# Machine-learning estimates for known or invented materials (not first-principles results)

ML-r²SCAN+rVV10 run on K3ErI2Br4 (Pcca, No. 54) (remark: without LO-TO splitting) finished: highest Γ-point phonon frequency = 179 1/cm
ML-DFT-r2SCAN run on La5Pt2As (I4/mcm, No. 140) finished: shear elastic modulus = 17 GPa
ML-r²SCAN+rVV10 run on FeMo3S4 (P-1, No. 2), at 300 K finished: κ_lat without phonon-isotope scattering = 1.8 W m-1 K-1
ML-r²SCAN+rVV10 run on LaAgMgTe3 (P2_1/m, No. 11), at 300 K finished: κ_lat without phonon-isotope scattering = 1.1 W m-1 K-1
ML-r²SCAN+rVV10 with HSE06 band edges run on Cs2Zn3S4 (Ibam), Ga on S's site, in the growth that favours it most (remark: further charges may be stable) finished: midgap formation energy = 2.5 eV
ML-r²SCAN+rVV10 run on Cs6Fe5 (P2_1, No. 4) finished: formation energy from the elements = 0.3 eV atom⁻¹
ML-DFT-r2SCAN run on amorphous B18Hf13Ni47Zr22 (remark: a learned potential made the glass; the modulus is about 15% above a fully relaxed glass's) finished: Young's modulus = 122 GPa
ML-DFT-r2SCAN run on (111) Pr2Hf2O7 pyrochlore surface, from the bulk band edges (remark: 4f levels left out) finished: E_vac − E_VBM = 5.9 eV